Output of a DFT surrogate for possibly hypothetical materials (not first-principles results)

With ML-r2SCAN+rVV10 with HSE06 band edges, we obtain for Pb(001) deposited on TiO₂(001) (anatase type) an n-SBH of 0.08 eV.

Calculations on a (103)-oriented surface of Nb-Ni-Pd compound NbNiPd₂ (I4/mmm) with ML-RPBE yield an E_ad of H using RPBE of -0.46 eV.